These calculated values have been blurred a little, so none is exact.

Based on approximate HSE06 hybrid DFT, the transition level (+2/0) above E_v for the silicon-hafnium pair (Si_Al–Hf_Al) in θ-Al2O3 is estimated at 5.0 eV.
As for the Ni3Si/InAlAs2(110) metal-semiconductor junction (remark: this method failed its lab check), the Φ_Bn with approximate r²SCAN with HSE06 band edges comes out at about 0.70 eV.
In this work, the impurity transfer energy from bulk InP to bulk In0.5Al0.5As for S_As or S_P at the In0.5Al0.5As/InP(001) interface (1.43×10¹⁴ cm⁻²) at the approximate r2SCAN meta-GGA level is -0.03 eV.
Modelling diffusion of the Be_Ca-V_Ca complex in fluorite-type CaF2 (doubly negative) with approximate r2SCAN meta-GGA, one finds that the three-dimensional migration energy is 1.6 eV.
The approximate HSE06 hybrid DFT barrier to migration along the (1 0 0) plane for indium diffusing interstitially in monoclinic ZrO2 (singly positive) is 1.62 eV.
We report the approximate r²SCAN+rVV10 with HSE06 band edges VBM of GdGaO3 relative to YScO3 for Pnma GdGaO3(100) on Pnma YScO3(100) (remark: 4f levels left out) as 0.31 eV.
Property: acceptor level (0/−1) above E_v; system: F on O's site next to Sn on Si's site in alpha-quartz SiO2 (P3221) (remark: the host may rearrange around F_O–Sn_Si(-1)); approximate HSE06 hybrid DFT value: 4.75 eV.
Note on the Hf/β-Ga2O3(100) metal-semiconductor junction (remark: this method failed its lab check): Φ_Bp with approximate r²SCAN with HSE06 band edges is 3.6 eV.
For reference, the approximate HSE06 hybrid DFT energy of an interstitial in bulk In0.5Ga0.5P relative to the main interface site for H_i at the In0.5Ga0.5P/GaAs(001) heterointerface (1.56×10¹⁴ cm⁻²) is -0.16 eV.
The value we adopt for the approximate r2SCAN meta-GGA three-dimensional migration energy of diffusion of the Y_Al-V_Al complex in corundum Al2O3 (triply negative) is 2.37 eV.
At the approximate HSE06 hybrid DFT level, the E_b (energy cost of separating the pair) for Fermi level at the host's own trapped hole's level for the silicon-scandium pair (Si_Hf–Sc_Hf) in monoclinic HfO2 (#14) (remark: the host may rearrange around Sc_Hf(+1)) is 0.93 eV.
According to approximate PBE0, the transition level (−1/−3) above E_v for the lithium-lithium pair (Li_Ga–Li_Ga) in β-Ga2O3 equals 2.59 eV.
